Surrogate-model predictions

## monoclinic HfO2, titanium atom occupying a hafnium site next to an iron atom at an interstitial site
surrogate HSE06 results
complex binding energy for total charge -2: 0.51 eV

## silicon, Pd on Si's site next to Sb on Si's site
ML-HSE06 results
binding energy for Pd_Si(-1) + Sb_Si(+1) → Pd_Si–Sb_Si(0): 0.56 eV

## InGaZnO4 [P2/m], Al on Zn's site next to As on O's site, an ordered alloy
estimated HSE06 results
energy released by the reaction Al_Zn(+1) + As_O(0) → Al_Zn–As_O(+1): 0.06 eV

## 4H-SiC, substitutional phosphorus on the silicon sublattice paired with a carbon vacancy
estimated HSE06 results
binding energy associated with P_Si(+1) + v_C(-1) → P_Si–v_C(0): 1.98 eV